Surrogate-model predictions

Q: What does ML-r2SCAN+rVV10 give for the W5Si3(110) (I4/mcm)/Po(100) (Pm-3m) interface?
A: The work of separation is 2.02 J/m2.

Task: estimate the ML-r2SCAN+rVV10 result for the KCl(001) (rock salt structure)–Al(001) interface (remark: this method failed a lab check: a work of adhesion's change between two substrates).
Answer: work of separation 0.27 J/m2

Q: What does ML-r2SCAN+rVV10 give for P-3m1 Ti2O(01-11) on Imm2 Cu2GeTe3(010)?
A: The work of separation is 1.7 J/m2.

Task: estimate the ML-r2SCAN+rVV10 result for the Ar(110) (Fm-3m)/SnTe(110) (Fm-3m) interface.
Answer: work of separation 0.13 J/m2

Q: What does ML-r2SCAN+rVV10 give for the Mn5Ge3(10-10) (P63/mcm)/SrAg5(0001) (P6/mmm) interface?
A: The work of separation is 1.9 J/m2.

Task: estimate the ML-r2SCAN+rVV10 result for Fm-3m HfB12(111) on Pnma BaCO3(100) (remark: this method failed a lab check: work of separation).
Answer: work of separation 0.97 J/m2

Q: What does ML-r2SCAN+rVV10 give for Fm-3m NbN(100) on F-43m YNiBi(110) (remark: this method failed a lab check: work of separation)?
A: The work of separation is 1.61 J/m2.

Q: What does ML-r2SCAN+rVV10 give for the AuSn(10-10) (P63/mmc)/MnPd(001) (P4/mmm) interface?
A: The work of separation is 2.52 J/m2.

Q: What does ML-r2SCAN+rVV10 give for the Mo3Ga(110) (Pm-3n)/Ca(110) (Fm-3m) interface?
A: The work of separation is 2.43 J/m2.

Task: estimate the ML-r2SCAN+rVV10 result for the HfN(100) (Fm-3m)/AgGaS2(110) (I-42d) interface (remark: this method failed a lab check: work of separation).
Answer: work of separation 1.66 J/m2

Q: What does ML-r2SCAN+rVV10 give for the Ta5Ge3(110) (I4/mcm)/Pd2Ge(11-21) (P-62m) interface?
A: The work of separation is 3.72 J/m2.

Q: What does ML-r2SCAN+rVV10 give for the V3Sn(100) (Pm-3n)/GeAsSe(001) (Pnna) interface (remark: this method failed a lab check: work of separation)?
A: The work of separation is 1.96 J/m2.

Task: estimate the ML-r2SCAN+rVV10 result for the SrMg2Bi2(10-11) (P-3m1)/Li3Sb(100) (Fm-3m) interface.
Answer: work of separation 0.93 J/m2

Task: estimate the ML-r2SCAN+rVV10 result for the YPO4(100) (zircon structure)–Al3Sc(111) interface (remark: this method failed a lab check: a work of adhesion's change between two substrates).
Answer: work of separation 0.84 J/m2

Task: estimate the ML-r2SCAN+rVV10 result for the CuAu3(111) (Pm-3m)/Cu2GeTe3(121) (Imm2) interface.
Answer: work of separation 1.14 J/m2

Task: estimate the ML-r2SCAN+rVV10 result for the TaRu(110) (P4/mmm)/Pd(110) (Fm-3m) interface.
Answer: work of separation 4.87 J/m2